Surrogate-model predictions

compound; space group; system; method; migration barrier [eV]
HfO2; P21/c; Be migration by the vacancy mechanism, monoclinic, on Hf's site, paired with a vacancy of Hf, charge -6; estimated DFT-r2SCAN; 2.09